Estimates, from a fitted model

For each compound: ML-estimated shear modulus [GPa]; ML-estimated atomic volume [Å³ per atom]
Si₂P₂O: 33 18.23